# A fitted model's guesses for known or invented materials

According to an ML model of a dielectric-dependent hybrid with spin–orbit coupling, β-Al0.5Ga1.5O3/β-Al0.75In0.25GaO3 on β-In0.25Ga1.75O3(001) (remark: this method failed a lab check) has a conduction band lineup (second layer measured from the first layer) of 0.09 eV.
According to an ML model of a dielectric-dependent hybrid with spin–orbit coupling, a Na0.5K0.5NbO3/LaScO3 heterostructure, pseudomorphic on PbTi0.5Ge0.5O3(001) (remark: this method failed a lab check) has a conduction band lineup (second layer measured from the first layer) of 3.21 eV.
At the ML model of a dielectric-dependent hybrid with spin–orbit coupling level, an Ag0.5Na0.5TaO3/KSb0.5Ta0.5O3 heterostructure, pseudomorphic on LSAT(001) (remark: this method failed a lab check) shows a conduction band lineup (second layer measured from the first layer) of 0.98 eV.
According to an ML model of a dielectric-dependent hybrid with spin–orbit coupling, a SrHfO3/BaTi0.75Hf0.25O3 heterostructure, pseudomorphic on BaHf0.75Ti0.25O3(001) (remark: this method failed a lab check) has a conduction band lineup (second layer measured from the first layer) of -2.44 eV.
According to an ML model of a dielectric-dependent hybrid with spin–orbit coupling, a Ca0.5Pb0.5Zr0.25Hf0.75O3/Ca0.5Pb0.5Sn0.5Ti0.5O3 heterostructure, pseudomorphic on PbZr0.5Ti0.5O3(001) (remark: this method failed a lab check) has a conduction band lineup (second layer measured from the first layer) of -1.13 eV.
At the ML model of a dielectric-dependent hybrid with spin–orbit coupling level, a La0.5Bi0.5Al0.5Sc0.5O3/KNbO3 heterostructure, pseudomorphic on K0.5Ag0.5NbO3(001) (remark: this method failed a lab check) shows a conduction band lineup (second layer measured from the first layer) of -1.63 eV.
At the ML model of a dielectric-dependent hybrid with spin–orbit coupling level, a KNbO3/Sr0.5Ba0.5TiO3 heterostructure, pseudomorphic on LaGaO3(001) (remark: this method failed a lab check) shows a conduction band lineup (second layer measured from the first layer) of 0.65 eV.
According to an ML model of a dielectric-dependent hybrid with spin–orbit coupling, a SrZrO3/PbHfO3 heterostructure, pseudomorphic on BiInO3(001) (remark: this method failed a lab check) has a conduction band lineup (second layer measured from the first layer) of -1.25 eV.
At the ML model of a dielectric-dependent hybrid with spin–orbit coupling level, a β-Al1.25In0.5Ga0.25O3/β-Al0.75In0.5Ga0.75O3 heterostructure, pseudomorphic on β-Ga2O3(−201) (remark: this method failed a lab check) shows a conduction band lineup (second layer measured from the first layer) of -0.43 eV.
According to an ML model of a dielectric-dependent hybrid with spin–orbit coupling, a β-Ga1.25Al0.75O3/β-Ga0.75Al1.25O3 heterostructure, pseudomorphic on β-Al0.25Ga1.75O3(010) (remark: this method failed a lab check) has a conduction band lineup (second layer measured from the first layer) of 0.52 eV.
According to an ML model of a dielectric-dependent hybrid with spin–orbit coupling, a BiScO3/CaSnO3 heterostructure, pseudomorphic on PbSnO3(001) (remark: this method failed a lab check) has a conduction band lineup (second layer measured from the first layer) of -0.34 eV.
According to an ML model of a dielectric-dependent hybrid with spin–orbit coupling, an AgSbO3/LaInO3 heterostructure, pseudomorphic on LSAT(001) (remark: this method failed a lab check) has a conduction band lineup (second layer measured from the first layer) of 3.46 eV.
According to an ML model of a dielectric-dependent hybrid with spin–orbit coupling, a β-Ga1.5In0.5O3/β-Ga2O3 heterostructure, pseudomorphic on β-In2O3(−201) (remark: this method failed a lab check) has a conduction band lineup (second layer measured from the first layer) of -0.11 eV.
At the ML model of a dielectric-dependent hybrid with spin–orbit coupling level, a Pb0.5Sr0.5TiO3/K0.5Na0.5Ta0.25Nb0.75O3 heterostructure, pseudomorphic on NdGaO3(001) (remark: this method failed a lab check) shows a conduction band lineup (second layer measured from the first layer) of -0.48 eV.
According to an ML model of a dielectric-dependent hybrid with spin–orbit coupling, a Pb0.5Ca0.5SnO3/Ba0.5Sr0.5Ti0.25Ge0.75O3 heterostructure, pseudomorphic on PbGeO3(001) (remark: this method failed a lab check) has a conduction band lineup (second layer measured from the first layer) of -0.53 eV.
According to an ML model of a dielectric-dependent hybrid with spin–orbit coupling, a β-AlGaO3/β-Al0.5In0.25Ga1.25O3 heterostructure, pseudomorphic on β-Al0.75Ga1.25O3(001) (remark: this method failed a lab check) has a conduction band lineup (second layer measured from the first layer) of -0.80 eV.